Surrogate-model predictions

4H-SiC in P6_3mc, #186, complex formed by F replacing Si and vanadium replacing Si by estimated HSE06 (remark: shallow levels aren't counted) → E(+3/+2) - E_VBM 0.09 eV
monoclinic HfO2, interstitial Cu beside Ta substituting for Hf by ML-predicted HSE06 → binding energy, neutral complex from neutral partners 0.66 eV